{"compound": "Mo3In electrode on amorphous HfO2", "method": "ML-DFT (r2SCAN)", "remark": "a learned potential made the glass; this method failed a lab check", "Φm,eff [eV]": 3.95}
{"compound": "K3YTa2O8", "space_group": "P-3m1", "method": "ML-DFT (r2SCAN)", "hole effective mass [mₑ]": 4.4}
{"compound": "yttrium sesquioxide (Y2O3)", "space_group": "Ia-3", "system": "Al-for-Y substitution", "method": "ML-DFT (r2SCAN)", "remark": "further charges may be stable", "ε(+1/0) − Ev [eV]": 0.89}
{"compound": "Al", "space_group": "Fm-3m", "system": "dilute Cu solute", "method": "ML-DFT (r2SCAN)", "ΔH_sol (elemental solute reference) [eV]": -0.09}
{"compound": "LaPrGa2O6", "space_group": "Fddd", "method": "ML-DFT (r2SCAN)", "remark": "4f levels left out", "estimated Eg [eV]": 3.89}
{"compound": "BaCHF2", "space_group": "P-1", "method": "ML-r2SCAN+rVV10", "formation enthalpy [eV/atom]": -2.41}
{"compound": "PtZn on InGaAs2(001)", "method": "ML-DFT (r2SCAN)", "interfacial energy per unit area (γ_int) [J/m²]": 0.89}
{"compound": "(210) VNiAs surface", "space_group": "Pnma", "method": "an ML model of the study of adsorption in HSE06+D4 (starting from r2SCAN's structures)", "adsorption energy of carbon from HSE06 with the D4 dispersion correction [eV]": 2.53}